Output of a DFT surrogate for known or invented materials:

Ga<sub>0.375</sub>Al<sub>0.625</sub>As/Al<sub>0.5</sub>Ga<sub>0.5</sub>As<sub>0.5</sub>Sb<sub>0.5</sub> on a (001) InP substrate by ML-HSE06 + SOC (remark: this method failed a lab check) -> electron barrier from the first layer into the second 0.25 eV